Values estimated by a neural network for real and hypothetical materials

Q: What does ML-r2SCAN+rVV10 give for an orthorhombic ZrPtGe(001)/cubic germanium(100) junction (remark: this method failed a lab check)?
A: The work of separation is 2.47 J/m².

Task: estimate the ML-r2SCAN+rVV10 result for a zircon-type yttrium orthovanadate (100)/orthorhombic calcium sulfate (100) junction (remark: this method failed a lab check).
Answer: work of separation 0.97 J/m²

Q: What does ML-r2SCAN+rVV10 give for a C49 zirconium disilicide (010)/monoclinic tantalum trisulfide (10-2) junction (remark: this method failed a lab check)?
A: The work of separation is 1.84 J/m².

Q: What does ML-r2SCAN+rVV10 give for an orthorhombic CaNb2O4(100)/tetragonal niobium arsenide (101) junction, fit 3 (remark: this method failed a lab check)?
A: The work of separation is 1.61 J/m².

Task: estimate the ML-r2SCAN+rVV10 result for Pnnm FeP2(101) on Pm-3m TbMg(100) (remark: this method failed a lab check).
Answer: work of separation 3.62 J/m²

Q: What does ML-r2SCAN+rVV10 give for a face-centered cubic palladium(100)/hexagonal Ru2B3(10-12) junction (remark: this method failed a lab check)?
A: The work of separation is 4.45 J/m².

Task: estimate the ML-r2SCAN+rVV10 result for a cubic nickel monoaluminide (110)/cubic cobalt aluminate (110) junction, fit 2 (remark: this method failed a lab check).
Answer: work of separation 1.43 J/m²

Task: estimate the ML-r2SCAN+rVV10 result for a hexagonal dihafnium sulfide (0001)/hexagonal ruthenium(10-11) junction (remark: this method failed a lab check).
Answer: work of separation 5.56 J/m²

Q: What does ML-r2SCAN+rVV10 give for P42/mnm RuIn3(001) on Fm-3m PbSe(110) (remark: this method failed a lab check)?
A: The work of separation is 1.12 J/m².

Q: What does ML-r2SCAN+rVV10 give for a hexagonal barium nickelate (10-10)/rhombohedral zinc metatitanate (0001) junction (remark: this method failed a lab check)?
A: The work of separation is 1.14 J/m².

Task: estimate the ML-r2SCAN+rVV10 result for a cubic potassium bromide (100)/hexagonal praseodymium(0001) junction (remark: this method failed a lab check).
Answer: work of separation 0.51 J/m²

Q: What does ML-r2SCAN+rVV10 give for a cubic HfPdSn(110)/hexagonal tungsten diselenide (0001) junction (remark: this method failed a lab check)?
A: The work of separation is 0.75 J/m².

Task: estimate the ML-r2SCAN+rVV10 result for a rhombohedral molybdenum disulfide (0001)/cubic calcium oxide (100) junction (remark: this method failed a lab check).
Answer: work of separation 0.41 J/m²

Q: What does ML-r2SCAN+rVV10 give for a cubic Pd3Sn(110)/monoclinic Lu2WO6(001) junction (remark: this method failed a lab check)?
A: The work of separation is 1.61 J/m².

Q: What does ML-r2SCAN+rVV10 give for F-43m BP(111)B on P6/mmm YSi2(10-10) (remark: this method failed a lab check)?
A: The work of separation is 2.35 J/m².

Task: estimate the ML-r2SCAN+rVV10 result for a sodalite-type tetracalcium trialuminate (100)/orthorhombic copper zinc silicon sulfide (010) junction (remark: this method failed a lab check).
Answer: work of separation 0.58 J/m²

Task: estimate the ML-r2SCAN+rVV10 result for a rhombohedral B13C2(01-12)/orthorhombic titanium monosilicide (210) junction (remark: this method failed a lab check).
Answer: work of separation 3.30 J/m²

Q: What does ML-r2SCAN+rVV10 give for Im-3m Cr(111) on Fm-3m Cu(110), fit 4 (remark: this method failed a lab check)?
A: The work of separation is 3.59 J/m².

Task: estimate the ML-r2SCAN+rVV10 result for a L12-ordered CuAu3(100)/Pu2C3-type yttrium sesquicarbide (100) junction (remark: this method failed a lab check).
Answer: work of separation 2.55 J/m²

Q: What does ML-r2SCAN+rVV10 give for a cubic yttrium phosphide (100)/titanium dioxide (100) [P42/mnm] junction (remark: this method failed a lab check)?
A: The work of separation is 0.73 J/m².

Task: estimate the ML-r2SCAN+rVV10 result for a face-centered cubic lead(111)/cubic lanthanum monotelluride (100) junction (remark: this method failed a lab check).
Answer: work of separation 0.95 J/m²

Q: What does ML-r2SCAN+rVV10 give for C2/m MgV2O6(001) on P-6m2 ScS(11-20) (remark: this method failed a lab check)?
A: The work of separation is 1.86 J/m².

Task: estimate the ML-r2SCAN+rVV10 result for C2/c ZnSiO3(100) on Fm-3m BaSe(100) (remark: this method failed a lab check).
Answer: work of separation 1.20 J/m²

Task: estimate the ML-r2SCAN+rVV10 result for Pnma LaScO3(100) on P42/mnm MgF2(110) (remark: this method failed a lab check).
Answer: work of separation 1.32 J/m²